Estimated by a model fitted to DFT

{"compound": "ZrTe(11-20) grown on Ca(111)", "method": "ML-predicted r2SCAN+rVV10", "ideal work of separation (W_sep) [J m-2]": 1.51}
{"compound": "ZrTe3(001) grown on YH2(111)", "method": "ML-predicted r2SCAN+rVV10", "ideal work of separation (W_sep) [J m-2]": 1.15}
{"compound": "Sn(100) on NbSi2(0001) (C40 structure)", "method": "ML-predicted r2SCAN+rVV10", "remark": "this method has passed no lab check, and failed one on pairs that react", "separation work [J m-2]": 1.86}
{"compound": "P63/mmc V2AlC(0001) on Fm-3m SnF3(100)", "method": "ML-predicted r2SCAN+rVV10", "remark": "this method failed a lab check: work of separation", "ideal work of separation (W_sep) [J m-2]": 1.69}